Estimated by a model fitted to DFT

formula	functional	remark	work of separation [J/m²]
film of Im3̄m K(100) on P6/mmm YSi₂(101̄1)	ML-estimated r2SCAN+rVV10	-	0.73
film of I4/mmm In(101) on Im3̄m Na(111)	ML-estimated r2SCAN+rVV10	-	0.99
film of Fd3̄m YRh₂(111) on P6₃mc InN(101̄0)	ML-estimated r2SCAN+rVV10	this method failed a lab check: work of separation	2.6
film of R3̄m Bi(0001) on P4₂/mnm RuO₂(100)	ML-estimated r2SCAN+rVV10	-	0.63
film of Cmcm TiSi₂(010) on Im3̄m V(100)	ML-estimated r2SCAN+rVV10	-	4.51
film of C2/m TiO(001) on I4₁/amd YSi₂(103)	ML-estimated r2SCAN+rVV10	-	2.03
Pm-3m CoGa(110) on C2/m TaSb2(20-1)	ML-estimated r2SCAN+rVV10	-	1.67
film of R3m MoS₂(0001) on Fm3̄m SrSe(100)	ML-estimated r2SCAN+rVV10	-	0.32
film of C2/m CuAl(112̄) on P6₃/mmc SrCuAs(101̄0)	ML-estimated r2SCAN+rVV10	this method failed a lab check: work of separation	1.65
film of Fd3̄m LiGa(100) on Pa3̄ PtAs₂(100)	ML-estimated r2SCAN+rVV10	this method failed a lab check: work of separation	1.8
Ag(111) coating on La-ended La₂SiO₅(010)	ML-estimated r2SCAN+rVV10	this method failed a lab check: a work of adhesion's change between two substrates	0.88
film of P6₃/mmc WSe₂(0001) on R3̄m KErS₂(101̄4)	ML-estimated r2SCAN+rVV10	-	0.32
film of Pm3̄m TiRu(100) on F4̄3m HfPdSn(100)	ML-estimated r2SCAN+rVV10	this method failed a lab check: work of separation	4.84
film of R3̄m RbLaO₂(101̄4) on F4̄3m AlP(110)	ML-estimated r2SCAN+rVV10	-	0.87
film of Fm3̄m Ag(111) on Fm3̄m ZrB₁₂(111)	ML-estimated r2SCAN+rVV10	-	2.46
film of Cmcm ZrGe₂(021) on R3m InGaZnO₄(112̄0)	ML-estimated r2SCAN+rVV10	this method failed a lab check: work of separation	1.05
film of Pm3̄m YZn(110) on F4̄3m HfPdSn(110)	ML-estimated r2SCAN+rVV10	this method failed a lab check: work of separation	2.82
Li(110) coating on YAlO₃(010)	ML-estimated r2SCAN+rVV10	this method failed a lab check: a work of adhesion's change between two substrates	2.96
P4mm BaTiO3(100) on Pmc21 InGaN2(100) [wurtzite (11-20)]	ML-estimated r2SCAN+rVV10	-	2.64
film of R3̄m HgIn(011̄2) on P4₂/mnm MoO₂(101)	ML-estimated r2SCAN+rVV10	-	1.19
C2/m TaAs2(10-1) on C2/m Ni3Sn4(001)	ML-estimated r2SCAN+rVV10	-	1.47
film of P4̄3m Cu₃TaSe₄(110) on Fm3̄m HgF₂(100)	ML-estimated r2SCAN+rVV10	-	0.95
film of Fm3̄m Au(111) on P6₃/mmc CuAlO₂(112̄0)	ML-estimated r2SCAN+rVV10	this method failed a lab check: work of separation	1.11
film of R3̄m PtCoO₂(011̄2) on Fm3̄m SrF₂(110)	ML-estimated r2SCAN+rVV10	this method failed a lab check: work of separation	0.71